Approximate values from a learned model for real and hypothetical materials (not first-principles results).

With ML-r2SCAN+rVV10, we obtain for Fm-3m Au(100) on I-42d AgInS2(101) (remark: this method failed a lab check) a work of separation of 1.2 J/m². Calculations on orthorhombic Sc2Te3(001) covered by cubic SrZrO3(110) with ML-r2SCAN+rVV10 (remark: this method failed a lab check) yield a work of separation of 1.3 J/m².